Values estimated by a neural network for known or invented materials (not first-principles results)

When La₂Rh₄GaAs₃ (#115) is calculated with ML-r²SCAN, the Young's modulus is 121 GPa.